Surrogate-model predictions

{"compound": "In(001) [I4/mmm]/Ag(110) [Fm-3m]", "method": "surrogate r²SCAN+rVV10", "work of separation [J/m²]": 1.74}
{"compound": "Pb(100) [Fm-3m]/BAs(110) [F-43m]", "method": "surrogate r²SCAN+rVV10", "remark": "this method failed a lab check: work of separation", "work of separation [J/m²]": 0.8}
{"compound": "NbN(10-10) [P-6m2]/CaGa4O7(100) [C2/c]", "method": "surrogate r²SCAN+rVV10", "remark": "this method failed a lab check: work of separation", "work of separation [J/m²]": 1.63}
{"compound": "BaHCl(001) [P4/nmm]/GaSb(110) [F-43m]", "method": "surrogate r²SCAN+rVV10", "work of separation [J/m²]": 0.21}